compound	symmetry	system	theory	remark	result
As10Be3Mg4Mn2Sr6	P-1	-	ML-r2SCAN+rVV10	-	modulus of rigidity 38.5 GPa
BaZnOS(010) covered by Os(10-10)	-	-	ML-r2SCAN+rVV10	this method failed a lab check	separation work 1.52 J/m^2
Cr2Se4V(011) surface	P21/c	-	ML-DFT (r2SCAN)	-	VBM depth below vacuum 5.15 eV
Ag3P6Si3Sn2	I-43m	Si vacancy (V_Si)	ML-DD-RSH-CAM	further charges may be stable	ε(0/+) − Ev 0.01 eV
WCrO6	P-6	-	ML-r2SCAN+rVV10	-	E_f -1.96 eV atom⁻¹
amorphous aluminum silicon boron oxynitride (Al0.8Si0.12B0.08O0.95N0.407)	-	-	ML-r2SCAN with HSE06's shift	a learned potential made the glass; this method failed a lab check	predicted Eg (Tauc) 4.98 eV
AlGeHfZn(101) surface	Pmmm	-	ML-BEEF-vdW, on RPBE's structures	-	ΔE_ads of H* (DFT, BEEF-vdW) -0.17 eV
La2O4SSi(001) surface	Pbcm	from the bulk band edges	ML-hybrid DFT (HSE06)	-	VBM depth below vacuum 5.14 eV
tin ditelluride	P63mc	-	an ML model of an optimally tuned hybrid with spin-orbit coupling	-	predicted band gap Eg 0.37 eV
strontium molybdate(VI)	I41/a	H in an interstitial position (H_i)	ML-r2SCAN with HSE06 band edges	further charges may be stable	ε(0/+) − Ev 3.90 eV
P63mc PbI2(0001) on F-43m ZnTe(110)	-	-	ML-r2SCAN+rVV10 with HSE06 band edges	-	VBO (PbI2 relative to ZnTe) -1.24 eV
amorphous lutetium bismuth oxide (Bi/(Lu+Bi) = 0.22)	-	-	ML-r2SCAN with HSE06's shift	a learned potential made the glass; this method failed a lab check	predicted Eg (Tauc) 3.69 eV